Learned estimates of DFT results

Calculations on strontium selenogallate (space group C2/m) with ML-r2SCAN and r2SCAN+rVV10 yield a static dielectric constant ε_0 of 10.

Calculations on Sr2Cd2P3 (space group C2/m) with ML-r2SCAN yield a static dielectric constant ε_0 of 18.

Calculations on BaPt (space group Fm-3m) with ML-HSE06 yield a static dielectric constant ε_0 of 26.

Calculations on CaGa4O7 (space group C2/c) with ML-r2SCAN yield a static dielectric constant ε_0 of 9.

With ML-r2SCAN and PBEsol+U, we obtain for Ba3P2O3S4 (space group P6_3) a static dielectric constant ε_0 of 9.

With ML-r2SCAN+rVV10 and HSE06, we obtain for MgIn6As4Se4 (space group F-43m) a static dielectric constant ε_0 of 11.

Calculations on CuS2O7 (space group P2/c) with ML-r2SCAN+U, with HSE06's ε∞ yield a static dielectric constant ε_0 of 5.3.

Calculations on CaSrGaTaO6 (space group F-43m) with ML-PBE0 yield a static dielectric constant ε_0 of 37.

Calculations on Ra2ZnTi2O7 (space group P-42_1m) with ML-r2SCAN yield a static dielectric constant ε_0 of 11.

Calculations on SrLi3MnZn4GaSe9 (space group P1) with ML-r2SCANh yield a static dielectric constant ε_0 of 10.

With ML-r2SCAN, we obtain for ScGaS3 (space group Pnma) a static dielectric constant ε_0 of 10.

With ML-r2SCAN+rVV10 and HSE06, we obtain for C16H4N2S2F6 (space group P-1) a static dielectric constant ε_0 of 4.0.

With ML-r2SCAN, we obtain for rhodium(III) sulfide (space group R-3c) a static dielectric constant ε_0 of 23.

With ML-r2SCAN+U and PBEsol+U, we obtain for CoTb2S4 (space group Fd-3m) a static dielectric constant ε_0 of 15.

Calculations on CsAsSe2 (space group Pm) with ML-r2SCAN and r2SCAN+rVV10 yield a static dielectric constant ε_0 of 8.

Calculations on K2PtIn2O6 (space group C2/m) with ML-r2SCANh yield a static dielectric constant ε_0 of 8.